Estimates for ideal, clean interfaces

surrogate r2SCAN+rVV10 run on PdGa(110)/strontium stannate (001) junction (remark: this method failed a lab check: work of separation) finished: work of separation per unit area = 1.7 J/m2
surrogate r2SCAN+rVV10 run on titanium trialuminide (112)/hafnium(0001) junction finished: work of separation per unit area = 3.7 J/m2
surrogate r2SCAN+rVV10 run on Sr(001) on Mo2N(100) (anti-anatase structure) (remark: this method has passed no lab check, and failed one on pairs that react) finished: interface separation energy = 1.5 J/m2
surrogate r2SCAN+rVV10 run on rock salt-type strontium oxide (001) with a tin(100) overlayer (remark: this method failed a lab check: a work of adhesion's change between two substrates) finished: interface separation energy = 0.7 J/m2
surrogate r2SCAN+rVV10 run on LuPd(100)/Nb3S4(11-20) junction finished: work of separation per unit area = 2.3 J/m2
surrogate r2SCAN+rVV10 run on BaAg5(11-21)/scandium monosulfide (100) junction finished: work of separation per unit area = 0.9 J/m2
surrogate r2SCAN+rVV10 run on cobalt monogermanide (001)/La3TaO7(001) junction (remark: this method failed a lab check: work of separation) finished: work of separation per unit area = 1.8 J/m2
surrogate r2SCAN+rVV10 run on C2/c Ta6S(10-1) on P42/mnm IrO2(100) finished: work of separation per unit area = 5.4 J/m2
surrogate r2SCAN+rVV10 run on Imma BaAg2(011) on P42/ncm AuI(001) (remark: this method failed a lab check: work of separation) finished: work of separation per unit area = 0.7 J/m2
surrogate r2SCAN+rVV10 run on Pd5B2(100)/YbHg(110) junction finished: work of separation per unit area = 3.3 J/m2
surrogate r2SCAN+rVV10 run on ruthenium(10-10)/YMg(100) junction finished: work of separation per unit area = 3.8 J/m2
surrogate r2SCAN+rVV10 run on tugarinovite-type molybdenum dioxide (−101) with a magnesium(0001) overlayer (remark: this method has passed no lab check, and failed one on pairs that react) finished: interface separation energy = 2.1 J/m2
surrogate r2SCAN+rVV10 run on platinum(110)/chromium dioxide (100) junction finished: work of separation per unit area = 1.8 J/m2
surrogate r2SCAN+rVV10 run on zirconium monotelluride (11-20)/calcium oxide (100) junction (remark: this method failed a lab check: work of separation) finished: work of separation per unit area = 0.7 J/m2
surrogate r2SCAN+rVV10 run on CoSn(20-21)/copper(100) junction finished: work of separation per unit area = 2.8 J/m2
surrogate r2SCAN+rVV10 run on orthorhombic perovskite-type lanthanum indate (010) with a palladium(001) overlayer (remark: this method failed a lab check: a work of adhesion's change between two substrates) finished: interface separation energy = 2.1 J/m2
surrogate r2SCAN+rVV10 run on hexagonal carbon(0001)/platinum monogermanide (101) junction finished: work of separation per unit area = 0.4 J/m2
surrogate r2SCAN+rVV10 run on B-ended aluminium diboride-type scandium diboride (11−21) with a lithium(110) overlayer (remark: this method has passed no lab check, and failed one on pairs that react) finished: interface separation energy = 2.7 J/m2
surrogate r2SCAN+rVV10 run on P6422 TaSi2(0001) on Pm-3m ScPt(111) finished: work of separation per unit area = 3.6 J/m2
surrogate r2SCAN+rVV10 run on orthorhombic barium titanate (010)/BaCu2O2(001) junction finished: work of separation per unit area = 0.9 J/m2
surrogate r2SCAN+rVV10 run on Ba3As2O8(0001)/ceria(111) junction finished: work of separation per unit area = 0.4 J/m2
surrogate r2SCAN+rVV10 run on YPt2(110)/bismuth germanate (110) junction (remark: this method failed a lab check: work of separation) finished: work of separation per unit area = 2.6 J/m2
surrogate r2SCAN+rVV10 run on Ca2Ga2O5(110)/strontium dialuminate (110) junction finished: work of separation per unit area = 2.1 J/m2
surrogate r2SCAN+rVV10 run on I4/m Ti5Se4(110) on Fm-3m CaO(100) (remark: this method failed a lab check: work of separation) finished: work of separation per unit area = 1 J/m2
surrogate r2SCAN+rVV10 run on Fm-3m Ni(110) on Cmmm BiTi8O7(010) finished: work of separation per unit area = 3.2 J/m2
surrogate r2SCAN+rVV10 run on P63/mmc Hf(0001) on Pnma Ir2Si(010) finished: work of separation per unit area = 5.5 J/m2
surrogate r2SCAN+rVV10 run on bismuth iridate (100)/indium monotelluride (100) junction finished: work of separation per unit area = 1.4 J/m2
surrogate r2SCAN+rVV10 run on NdGa2(10-12)/lithium fluoride (100) junction (remark: this method failed a lab check: work of separation) finished: work of separation per unit area = 0.5 J/m2
surrogate r2SCAN+rVV10 run on nickel germanide (001)/dimolybdenum nitride (001) junction finished: work of separation per unit area = 2.9 J/m2
surrogate r2SCAN+rVV10 run on CuAu(001)/palladium monogermanide (011) junction finished: work of separation per unit area = 2.7 J/m2
surrogate r2SCAN+rVV10 run on LiTl(100)/cadmium bromide (0001) [4H polytype] junction (remark: this method failed a lab check: work of separation) finished: work of separation per unit area = 0.6 J/m2
surrogate r2SCAN+rVV10 run on lead sulfide (110)/cesium germanium iodide (11-20) junction finished: work of separation per unit area = 0.3 J/m2